compound	symmetry	case	method	remark	result
In-doped Ni at 400 K	-	-	ML-DFT-r2SCAN	-	free energy of segregation to grain boundaries -0.74 eV
calcium selenate	No. 82	-	ML-r2SCAN+rVV10, quasi-harmonic to first order	-	mean linear thermal expansion at 300 K by r2SCAN 12.8 10⁻⁶/K
amorphous Ge$_{43}$Si$_{14}$Se$_{43}$	-	-	ML-r2SCAN+D3	a learned potential made the glass	formation energy -0.10 eV/atom
In$_{0.8125}$Ga$_{0.1875}$As$_{0.5}$P$_{0.5}$–MgS heterointerface, strained to InAs$_{0.75}$P$_{0.25}$ (001)	-	-	ML-HSE06+SOC	this method failed a lab check	electron barrier from the first layer into the second 1.20 eV
Fe3Co2Si5	P212121	-	ML-DFT-r2SCAN	-	plasma frequency 1.41 eV
Rh(001) on PbO(001)	-	-	ML-r2SCAN+rVV10 with HSE06 band edges	-	electron barrier 0.85 eV
TeO$_{2}$ homobilayer	-	-	ML-r2SCAN+rVV10	this method failed a lab check	work of separation 0.448 J/m²
Tb on 6H-SiC(0001)	-	-	ML-DFT-r2SCAN	-	interface energy 0.73 J/m²
In0.875Al0.125As/Zn0.8125Mg0.1875Te on In0.25Al0.75As0.25Sb0.75(001)	-	-	ML-HSE06+SOC	this method failed a lab check	electron barrier from the first layer into the second 1.43 eV
ordered K$_{0.5}$Rb$_{0.5}$ZrAgTe$_{1.5}$S$_{1.5}$	No. 2	-	ML-r2SCAN+rVV10	-	electron effective mass 0.97 m_e
TiSi$_{2}$AsPS$_{2}$	No. 62	-	ML-DFT-HSE06	-	electronic permittivity 9.2
amorphous Ge$_{18}$Sb$_{25}$Te$_{57}$	-	-	ML-r2SCAN+rVV10	a learned potential made the glass	formation energy 0.03 eV/atom
ZnTe$_{2}$	No. 61	(001) facet	ML-DFT-r2SCAN	-	ionization potential 4.96 eV
TlNpH2Cl8	P-1	-	ML-r2SCAN+rVV10	-	hole mass 8.3 m_e
tetragonal TaO$_{2}$(110) on top of tetragonal CuGaS$_{2}$(101)	-	-	ML-r2SCAN+rVV10	this method failed a lab check	work of separation 1.02 J/m²
Mn$_{2}$VNi$_{4}$NO$_{7}$	No. 2	-	ML-r2SCAN+U+rVV10 and HSE06	-	electronic permittivity 5.98
cesium tungstate	No. 62	-	ML-DFT-r2SCAN	-	bulk modulus 21.4 GPa
Rb$_{2}$Re$_{3}$S$_{6}$	No. 15	S$_\text{i}$ migration, path: the easiest	ML-HSE06 on a learned potential's paths	-	migration barrier 0.58 eV
Ba$_{2}$BiAlTe$_{5}$	No. 36	(100) facet, from the bulk band edges	ML-r2SCAN+rVV10	-	ionization potential 4.76 eV
ordered Cd$_{0.5}$Zn$_{0.5}$SiP$_{2}$	No. 15	-	ML-DFT-r2SCAN	-	electronic permittivity by r2SCAN 9.8
1L-Bi$_{2}$Te$_{3}$ on a TaSe$_{2}$ electrode	-	-	ML-r2SCAN+rVV10 with HSE06 band edges	this method failed a lab check	electron barrier 0.32 eV
Ba4PtS3	I4/mmm	-	ML-r2SCAN and r2SCAN+rVV10	-	static dielectric constant 15.1
amorphous Hf39Zr33Ba28 oxide	-	-	ML-r2SCAN+rVV10	a learned potential made the glass	formation energy -3.60 eV/atom
Tc-doped Cu at 700 K	-	-	ML-DFT-r2SCAN	-	free energy of segregation to grain boundaries -0.30 eV